# ML estimates for possibly hypothetical materials (not first-principles results)

Compound  Symmetry  Theory  Small-sphere absorption in water over the 700–1350 nm range [μm²/μm³]
CoPd2Ag  R-3m  ML-DFT (r2SCAN)  3.81
Y4RuIn3  P4/mmm  ML-DFT (r2SCAN)  4.80
CaPt7Sb2Ge2  I4/mmm  ML-DFT (r2SCAN)  4.75
AuCaP2  C2/m  ML-DFT (r2SCAN)  4.73
Zn4Pt3Au6  P-42_1m  ML-DFT (r2SCAN)  4.22
Hg2TaF6  Cmmm  ML-r2SCAN+rVV10  2.71
Ca2La4LuZr2Ti27  P4mm  ML-DFT (r2SCAN)  4.37
CaAu2Ga  Fm-3m  ML-DFT (r2SCAN)  2.07
Pt4Ni3Ga  I4/mmm  ML-DFT (r2SCAN)  3.88
Sr2Au3Al4Si  P-4m2  ML-DFT (r2SCAN)  5.07
Zr2ScTaAl2  P63/mmc  ML-DFT (r2SCAN)  4.98
GaHf2S4  C2/m  ML-r2SCAN+rVV10  10.6
Sc2Zn16Si  R3m  ML-DFT (r2SCAN)  4.04
Sc3Zr3RuTe2  P-62m  ML-DFT (r2SCAN)  5.14
BaPd2Ga  P63/mmc  ML-DFT (r2SCAN)  6.59
NbIn8  I4/mmm  ML-DFT (r2SCAN)  2.41
LaNiRhAsP  P4/nmm  ML-DFT (r2SCAN)  6.43
Sc2RhCu  P21/m  ML-DFT (r2SCAN)  6.15
La2Pd4InZn3  P-4m2  ML-DFT (r2SCAN)  4.75
Co3BeAl2  P-3m1  ML-DFT (r2SCAN)  6.68
Pd2Pt2Zn  Immm  ML-DFT (r2SCAN)  3.07
Mg14AlBi  Amm2  ML-DFT (r2SCAN)  1.41
Sr2AuCa  P2_1/m  ML-DFT (r2SCAN)  6.80
Sc3Pt2CuIn3  P-1  ML-DFT (r2SCAN)  4.05